Machine-learning estimates, not calculations

Mn5Si3-type Ti5Si3 (10-10) deposited on B3 AlSb (110) by ML-predicted r2SCAN+rVV10 (remark: this method failed a lab check: work of separation) => interfacial work of separation 2.2 J m-2